Surrogate-model predictions

Q: What does estimated HSE06 give for Nb on the Hf sublattice and one Na atom in place of a host Hf atom side by side in monoclinic HfO2?
A: The fixed-charge binding energy for Na_Hf(-3) + Nb_Hf(+1) → Na_Hf–Nb_Hf(-2) is 0.99 eV.

Task: estimate the ML-predicted HSE06 result for the Ga-on-Y substitution and an empty Y lattice site side by side in bixbyite Y2O3 (remark: shallow levels aren't counted).
Answer: E_C − ε(0/-1) 3.74 eV

Task: estimate the surrogate HSE06 result for the C_O-Ge_Ga complex in beta-Ga2O3 (space group C2/m) (remark: shallow levels aren't counted).
Answer: ε(+5/+1) measured down from the conduction band edge 2.23 eV

Task: estimate the ML-estimated HSE06 result for a complex of a Bi atom occupying a Si site and a Li_i interstitial in diamond cubic Si (space group Fd-3m).
Answer: pair binding energy at total charge +2 -0.36 eV